Estimates, from a fitted model

For each compound: ML-estimated band gap [eV]; ML-estimated compression modulus [GPa]; ML-estimated total thermal conductivity [W/(m K)]
Pr3Sn2Se8I | 1.2 47.3 0.58
Ag2CdSI2 | 2.4 23.3 0.236
MnAg2S4Ge | 2.3 59 0.64
Eu0.71Ba0.29O (Fm-3m) | 1.3 95 1.84
Rb2SnBr5.4I0.6 | 2.2 12.5 0.467
Ba0.25Sr0.75CuF4 (Cmc21) | 4.0 62 1.40
AlAs0.2Sb0.8 (F-43m) | 1.6 60 18.1
Sn2PdO5 | 1.8 171 10.5
Ta0.1Sb1.9O3 | 3.0 35.5 1.71
Rb2CoSe2 | 2.1 21.5 1.18
AgCuHgAlS4 | 1.7 69 0.84
MgO9Sb2Sr3 | 4.3 135 2.72
Ca3GaAg12Sb7 | 0.35 59 4.32
K5TlO4 | 2.2 37.5 1.80
Ni0.7Zn0.3H4N2 (I41/acd) | 3.2 40.7 2.77
Cs3Ho2I9 | 3.7 11.9 0.433
Ca3P3ClO10 | 7.2 79 2.23
YFe2RuO6 | 0.76 172 5.1
H5BSBr | 5.6 9.7 1.43
Cu2GeTe2.7S0.3 (Cc) | 0.42 56 1.46
GaAsS4 | 2.8 22.2 2.74
LiHgPS4 | 2.9 32.9 1.07
LaSI | 3.5 37.2 1.03
Si0.02C0.98 | 5.0 413 1053
Cs2HfCa3F12 | 9.9 46.7 1.46
Rb2RuCl6 | 1.7 14.6 0.82
Rb2Si3ZnS8 | 4.2 23.8 1.05
Mg2SiO3.2S0.8 | 6.3 106 4.33
CdCr2Te4 | 0.68 59 2.19
SrZnSe2 | 2.6 48.4 1.25
La2MnCaO6 | 2.1 139 2.35
Ba(BiO2)2 | 3.0 26.2 1.63